Note: every value here is a machine-learned estimate of the named method's result; none was calculated or measured. Some random noise has been added.

For a cluster of three B substituted next to a vacancy in diamond-cubic Ge (Fd-3m) with an interstitial Hf atom attached, the interstitial detachment energy (cost of moving the added interstitial far from the cluster, all species neutral) at the surrogate HSE06 hybrid DFT level of theory is 5.17 eV.
[surrogate HSE06 hybrid DFT] The complex binding energy for neutral defects (energy released on pairing) for a defect pair of a lithium interstitial defect and an oxygen interstitial in rhombohedral perovskite LaAlO3 is 2.8 eV.
When the Ag(111)/B-terminated TiB2(0001) (aluminium diboride type) junction incorporating H at an areal density of 12.6 nm^-2 (remark: this method has passed no lab check, and failed one on pairs that react) is treated with surrogate r²SCAN+rVV10, the relaxed work of adhesion is 0.7 J m-2.
The incremental interstitial binding energy for the complex formed when the Zn_i defect joins a single SV defect in diamond-cubic germanium (remark: all defects neutral), according to surrogate HSE06 hybrid DFT, is 4.0 eV.
